Machine-learning estimates, not calculations

Crystal, Functional, Remark, Work of separation [J/m²]
hexagonal Ti (10-11)/tetragonal YB4 (100), surrogate r2SCAN+rVV10, -, 3.45
P63/mcm Ti5Si3(0001) on Fm-3m ThN(111), surrogate r2SCAN+rVV10, -, 2.93
tetragonal TiAl3 (112)/rhombohedral KPrO2 (10-14), surrogate r2SCAN+rVV10, this method failed a lab check: work of separation, 0.86
α-SrTa2O6 (100)/cubic PbTiO3 (110), surrogate r2SCAN+rVV10, -, 2.47
cubic ScPtSb (100)/half-Heusler YNiSb (100), surrogate r2SCAN+rVV10, -, 2.25
Pm-3m MgAg(110) on Pnma ZrPtGe(100), surrogate r2SCAN+rVV10, -, 2.44
orthorhombic NiSi (111)/orthorhombic P (010), surrogate r2SCAN+rVV10, this method failed a lab check: work of separation, 1.66
cubic LaRu2 (110)/cubic Ni3Ge (100), surrogate r2SCAN+rVV10, -, 4.29
cubic SrTl (110)/orthorhombic SrZrO3 (010), surrogate r2SCAN+rVV10, this method failed a lab check: work of separation, 1.13
Fm-3m K2Se(110) on R-3m SrCeN2(10-14), surrogate r2SCAN+rVV10, -, 0.67
A15 Nb3Au (110)/tetragonal BaMoO4 (101), surrogate r2SCAN+rVV10, this method failed a lab check: work of separation, 1.37
Pnma Ir3Si4(100) on Fm-3m ScS(100), surrogate r2SCAN+rVV10, -, 1.94
4H SiC (10-10)/rhombohedral Fe2O3 (10-11), surrogate r2SCAN+rVV10, -, 2.65
cubic RuAl (100)/orthorhombic Ru2Si (010), surrogate r2SCAN+rVV10, -, 5.23
cubic Nb3Al2C (100)/δ-Ni2Si (100), surrogate r2SCAN+rVV10, -, 4.74
monoclinic Co2Al9 (001)/tetragonal Ni3P (100), surrogate r2SCAN+rVV10, -, 3.54
tetragonal Zr5Te4 (110)/trigonal Ta2C (01-11), surrogate r2SCAN+rVV10, -, 1.84
Fd-3m Si(110) on Cmc21 Bi2SiO5(100), surrogate r2SCAN+rVV10, -, 2.17
tetragonal NbAs (001)/antiperovskite Ti3InN (111), surrogate r2SCAN+rVV10, -, 3.81
orthorhombic Nb2B3 (010)/orthorhombic NbB (010), surrogate r2SCAN+rVV10, -, 7.11
MAX-phase Ti2GaN (0001)/paraelectric BaAl2O4 (10-10), surrogate r2SCAN+rVV10, this method failed a lab check: work of separation, 2.27
SiO2 (100) (P41212)/monoclinic LuTaO4 (010), surrogate r2SCAN+rVV10, -, 1.85
cubic TaN (100)/tetragonal VNi3 (001), surrogate r2SCAN+rVV10, -, 3.38
B27-TiB (001)/monoclinic BaBiO3 (111), surrogate r2SCAN+rVV10, this method failed a lab check: work of separation, 4.27
tetragonal Zr2Si (101)/tetragonal Ta3B2 (110), surrogate r2SCAN+rVV10, -, 4.6
B2 TbMg (110)/tetragonal Ti3Ge (101), surrogate r2SCAN+rVV10, -, 2.26
cubic CoGa (111)/cubic Ge (111), surrogate r2SCAN+rVV10, this method failed a lab check: work of separation, 3.46
α-V3S (110)/cubic ZrRu (110), surrogate r2SCAN+rVV10, -, 3.49
C49 ZrSi2 (001)/hexagonal Sr (0001), surrogate r2SCAN+rVV10, -, 1.62
cubic TiW (110) [bcc (110)]/orthorhombic Ag3Sn (001), surrogate r2SCAN+rVV10, -, 2.94
monoclinic TaSe3 (001)/fcc Cu (100), surrogate r2SCAN+rVV10, -, 1.52
D0a TaNi3 (100)/orthorhombic SrSn (010), surrogate r2SCAN+rVV10, -, 1.94